ML estimates for materials that may not exist (not first-principles results).

* VZnGaMoC4 (Pm): ML-r2SCAN+rVV10 formation energy 0.0 eV per atom